Surrogate-model predictions

We ran surrogate HSE06 on substitutional copper on the aluminum sublattice next to a selenium atom occupying an oxygen site in α-Al2O3 (remark: shallow levels aren't counted) and found that its depth of the +1/0 level below the CBM is 6.16 eV.
When Hf on the Be site paired with an Y_Be substitution in wurtzite BeO is calculated with estimated HSE06, the binding energy of the pair in charge state +3 is -1.14 eV.
When the Sb_Ge-Zr_Ge complex in germanium is calculated with estimated HSE06, the complex binding energy with E_F at mid-gap is 0.15 eV.
When a tin atom occupying a silicon site paired with a V_Zr vacancy in zircon-type ZrSiO4 is calculated with surrogate HSE06 (remark: shallow levels aren't counted), the 0/-2 level relative to the VBM is 1.74 eV.
When one Re atom in place of a host Zn atom as a nearest neighbour of O substituting for Se in zinc-blende ZnSe is calculated with surrogate HSE06, the fixed-charge binding energy (q = -1) is 0.3 eV.
We ran surrogate r2SCAN on the Se interstitial in the -2 charge state in zinc-blende ZnS and found that its rate-limiting migration barrier is 0.93 eV.
We ran estimated HSE06 on the S-on-O substitution adjacent to Cd at a site normally held by In in bixbyite In2O3 [Ia-3] and found that its Fermi-level-dependent binding energy at mid-gap is 1.51 eV.
When Sc at a Ce site paired with interstitial N in fluorite CeO2 is calculated with ML-predicted HSE06, the binding energy of the complex formed via Sc_Ce(-1) + N_i(+5) → Sc_Ce–N_i(+4) is 1.92 eV.
We ran surrogate HSE06 on a Co atom at an interstitial site beside a Sr atom occupying a W site in 2H-WSe2 [P63/mmc] and found that its binding energy (positive if they attract) (between neutral defects) is 1.66 eV.
When Al on Si's site next to N on C's site in 4H-SiC is calculated with ML-estimated HSE06, the binding energy, neutral complex from neutral partners is 3.94 eV.
When the N_O-Si_i pair in α-quartz SiO2 [P3221] is calculated with ML-estimated HSE06 (remark: shallow levels aren't counted), the +2/+1 thermodynamic level below the CBM is 6.59 eV.
We ran ML-estimated HSE06 on a nearest-neighbor pair of tantalum on the aluminum site and tin on the aluminum site in wurtzite AlN [P63mc] and found that its fixed-charge binding energy for Sn_Al(-1) + Ta_Al(-1) → Sn_Al–Ta_Al(-2) is 1.08 eV.
We ran ML-predicted HSE06 on the first-neighbour pair formed by the Al_Zr substitutional defect and an extra N atom between lattice sites in HfZrO4 [Pc] (an ordered alloy) and found that its defect-pair binding energy for Al_Zr(-1) + N_i(0) → Al_Zr–N_i(-1) is 0.55 eV.
We ran surrogate r2SCAN on migration of interstitial arsenic in GeO2 [P42/mnm] (rutile, charge -1) and found that its migration barrier is 1.11 eV.
When the Sn-on-Zn substitution adjacent to Ta occupying one Zn site in wurtzite ZnO [P63mc] is calculated with ML-estimated HSE06, the binding energy, neutral complex from neutral partners is 0.22 eV.
We ran ML-estimated HSE06 on a Be atom at an interstitial site beside Cl at an O site in β-Ga2O3 (remark: shallow levels aren't counted) and found that its +3/+1 thermodynamic level (from VBM) is 3.67 eV.